Estimates, from a fitted model

ML-estimated fundamental band gap [eV]
Na3Al2SbTe6 is 1.3
Sr0.1Pb0.9Se is 0.43
NiH4SO5 is 4.6
GdBiO3 is 3.1
KHgAsS3 is 2.3
Mg1.94Cd0.06C is 1.7
AuBr2 is 1.5
KZr2F7 is 4.1
CoN2 is 1.2
GaAs0.03P0.97 is 2.2
CsPbI2.5Br0.5 is 1.9
AlBa3BrO0.02S3.98 is 3.9
Ag0.92Cu0.08YSiS4 is 2.9
Zn3Ge(SbSe4)2 is 1.5
PrBr2.95I0.05 is 4.5
Hg2SiSe4 is 1.6
AgZnAsS3 is 2.1
As2Rb3Ga is 1.1
CaGa2As2 is 0.74
Mg0.18Zn2.82P2 is 1.4
TiCo0.79Ni0.21O3 is 2.2
Ga0.87Sb1.13S0.015 is 0.59
Dy2Te2S7 is 1.6
NdAl3La4O12 is 5.8